Output of a DFT surrogate for materials that may not exist

When a (11-20)-oriented surface of BaTiO3 (barium metatitanate) (space group R3c) is calculated with ML-DFT (r2SCAN), the ionization energy is 6.20 eV.
When BTeCl(21-30) (space group P-3m1) is calculated with ML-r2SCAN+D4, the ionization energy is 5.70 eV.
We ran ML-DFT (r2SCAN) on Na2Al2O(ScO3)2(0001) (space group P-31c) and found that its ionization energy is 4.46 eV.
We ran ML-DFT (r2SCAN) on BaMn2O4(114) (space group I4_1/a) and found that its ionization energy is 3.87 eV.